Formula	Symmetry	Theory	Bulk over shear modulus
tetragonal Sc5TiMg4	P4/mmm	ML-r²SCAN	1.76